Compound & Theory & Remark & Schottky barrier to the conduction band [eV] \\
\hline
ZrN(100)/Ca$_3$SiO(100) Schottky contact, fit 2 & ML-r²SCAN+rVV10 with HSE06 band edges & this method failed a lab check & 0.6 \\
Ir(111)/Li$_2$CeN$_2$(0001) Schottky contact & ML-r²SCAN+rVV10 with HSE06 band edges & this method failed a lab check & 1.7 \\
FeAl$_3$Si$_2$(001)/monoclinic Al$_2$O$_3$(100) Schottky contact & ML-r²SCAN+rVV10 with HSE06 band edges & this method failed a lab check & 1.7 \\
Pd$_3$Sn(100)/Ba$_3$MgNb$_2$O$_9$(11$\bar{2}$0) Schottky contact & ML-r²SCAN+rVV10 with HSE06 band edges & this method failed a lab check & 1.0 \\
P6/mmm NbB2(10-11) on I41/a BaWO4(001) & ML-r²SCAN+rVV10 with HSE06 band edges & this method failed a lab check & 1.6 \\
Fm-3m Ac(111) on P-3m1 CaMg2As2(0001) & ML-r²SCAN+rVV10 with HSE06 band edges & this method failed a lab check & 0.5 \\
Ta$_2$C(01$\bar{1}$1)/SiO$_2$(101) (I$\bar{4}$2d) Schottky contact & ML-r²SCAN+rVV10 with HSE06 band edges & this method failed a lab check & 3.0 \\
Dy(10$\bar{1}$1)/ZnSnSb$_2$(100) Schottky contact & ML-r²SCAN+rVV10 with HSE06 band edges & this method failed a lab check; 4f levels left out & 0.2 \\
YZn(100)/BaZnOS(010) Schottky contact & ML-r²SCAN+rVV10 with HSE06 band edges & this method failed a lab check & 0.3 \\
Fe$_3$Al(111)/BaO$_2$(110) Schottky contact & ML-r²SCAN+rVV10 with HSE06 band edges & this method failed a lab check & 1.2 \\
Ti$_3$SiC$_2$(0001)/CaGeN$_2$(110) Schottky contact & ML-r²SCAN+rVV10 with HSE06 band edges & this method failed a lab check & 1.4 \\
Cu$_2$GeTe$_3$(121)/Sr$_3$SiO$_5$(110) Schottky contact & ML-r²SCAN+rVV10 with HSE06 band edges & this method failed a lab check & 3.5 \\
P63/mmc Y(0001) on Fm-3m LiH(100) & ML-r²SCAN+rVV10 with HSE06 band edges & this method failed a lab check & 0.8 \\
Cmcm FeAl6(100) on P42/nmc ZrO2(001) & ML-r²SCAN+rVV10 with HSE06 band edges & this method failed a lab check & 0.8 \\
NdPt$_2$(110)/Y$_2$Si$_2$O$_7$(110) Schottky contact & ML-r²SCAN+rVV10 with HSE06 band edges & this method failed a lab check; 4f levels left out & 2.2 \\
Ru(10$\bar{1}$1)/SnO$_2$(100) Schottky contact, fit 2 & ML-r²SCAN+rVV10 with HSE06 band edges & this method failed a lab check & 0.0 \\
Co$_2$MnSi(110)/TlBiTe$_2$(01$\bar{1}$2) Schottky contact, fit 3 & ML-r²SCAN+rVV10 with HSE06 band edges & this method failed a lab check & -0.3 \\
YSe(100)/FeSi(100) Schottky contact & ML-r²SCAN+rVV10 with HSE06 band edges & this method failed a lab check & 0.8 \\
TiAl$_3$(101)/MgAl$_2$O$_4$(100) Schottky contact & ML-r²SCAN+rVV10 with HSE06 band edges & this method failed a lab check & 2.6 \\
Nb$_4$AlC$_3$(0001)/GeSb$_2$Te$_4$(0001) Schottky contact & ML-r²SCAN+rVV10 with HSE06 band edges & this method failed a lab check & -0.2 \\
ZrSi(010)/hexagonal MoTe$_2$(0001) Schottky contact & ML-r²SCAN+rVV10 with HSE06 band edges & this method failed a lab check & 0.4 \\
Fm-3m Au(111) on I4/mmm Ba4Sb2O(001) & ML-r²SCAN+rVV10 with HSE06 band edges & this method failed a lab check & 0.4 \\
TiAlN$_2$(001) [rock salt (100)]/KNbO$_3$(010) Schottky contact, fit 3 & ML-r²SCAN+rVV10 with HSE06 band edges & this method failed a lab check & -0.1 \\
HfRu(110)/BaF$_2$(111) Schottky contact & ML-r²SCAN+rVV10 with HSE06 band edges & this method failed a lab check & 2.1 \\